Surrogate-model predictions

1. Rh(111) in contact with Mo2N(100) (anti-anatase structure): ML-predicted r²SCAN+rVV10 (remark: this method has passed no lab check, and failed one on pairs that react) W_sep 4.19 J m-2
2. orthorhombic CaSO4(100) with a rhombohedral RbDyS2(0001) overlayer: ML-predicted r²SCAN+rVV10 W_sep 0.26 J m-2